ML estimates for real and hypothetical materials.

N vacancy in AlSi3N5 (space group P21/m) was studied in ML-DD-RSH-CAM (remark: further charges may be stable), where its (0/+) donor level above the valence band equals 3.79 eV.
the In(101)/ML MoS₂ junction was studied in ML-r2SCAN+rVV10, where its work of separation without relaxation equals 0.46 J m-2.
A neutral molybdenum vacancy in ScMo₆Ge₆ (space group Amm2) (molybdenum chemical potential at its upper limit) was studied in ML-r2SCAN, where its E_form equals 1.07 eV.
Within ML-r2SCAN, Mg2TiSnO6 (space group R3) is found to have an electron effective mass of 2.57 m0.
Within ML-r2SCAN, AlO (space group Cmcm) is found to have an orientation-averaged linear expansion coefficient α(300 K) of 5.6 10⁻⁶/K.
an amorphous SiO₂/HfO₂ gate stack with 75% Ta–25% Li oxide dipole layer was studied in ML-r2SCAN (remark: a learned potential made the glass; this method failed a lab check; the HfO2 is largely crystalline), where its ΔVT equals -0.488 V.
Within ML-r2SCAN, amorphous B₃₅Cu₁₁Mg₅₄ (remark: a learned potential made the glass) is found to have a density (d) of 2.65 g/cm^3.
Within ML-r2SCAN+rVV10, RuAl(110) on Hf-ended SrHfO3(101) (orthorhombic perovskite structure) (remark: this method failed a lab check) is found to have an interfacial cleavage energy of 1.62 J m-2.
Within ML-r2SCAN+rVV10 with HSE06 band edges, the Zn(0001)/ML SnS junction (remark: this method failed a lab check) is found to have an n-type Schottky barrier of 0.89 eV.
Within ML-r2SCAN with HSE06 band edges, a zirconium atom occupying a scandium lattice site in Rb₃ScAs₂ (space group Ibam) (remark: further charges may be stable) is found to have a (0/+) donor level above the valence band of 1.29 eV.
amorphous Ge₂₂Sb₄₄Se₁₉Te₁₅ was studied in ML-r2SCAN+rVV10 (remark: a learned potential made the glass), where its energy of formation ΔEf equals 0.03 eV/atom.
A hydrogen atom occupying an oxygen lattice site in V₂O₃(SeO₄)₂ (space group C2/c) was studied in ML-HSE06 (remark: further charges may be stable), where its (-/0) acceptor level above the valence band equals 3.22 eV.